Formula	Space group	Functional	Valence-band hole effective mass [m_0]
SrBr3·6H2O	#14	ML-r2SCAN+U+rVV10	7